monoclinic Pb$_{3}$CrO$_{6}$ in P2$_{1}$/m by ML-r2SCAN+U → Poisson ratio 0.315
triclinic Ag$_{2}$Li$_{8}$U$_{11}$Mo$_{2}$O$_{44}$ in P-1 by ML-r2SCAN shifted to the HSE06 gap+SOC → birefringence at long wavelengths 0.075
tetragonal Ti$_{6}$Al$_{11}$Cd$_{3}$Co$_{4}$Rh$_{2}$ in P4/mbm by ML-r²SCAN → permittivity at 633 nm (ε2) 22.5
monoclinic ZnC$_{5}$SeNH$_{5}$Cl$_{2}$ in C2/c by ML-r2SCAN+rVV10 and r2SCAN → strongest infrared line 1461 cm-1
monoclinic Ba$_{2}$Ti$_{2}$Fe$_{3}$Sn$_{4}$W in Cm by ML-r²SCAN → interband ε2 (1.5 eV) 21.0
monoclinic Ag$_{2}$CdSnSe$_{3}$S in Pc by ML-r2SCAN+SOC → conduction spin splitting coefficient α 0.2939 eV Å
TaAlIr in Imma by ML-r²SCAN → interband ε2 (2 eV) 21.5
tetragonal CoRh$_{4}$Pt in P4/mmm by ML-r²SCAN → states at Fermi level 1.38 per eV per atom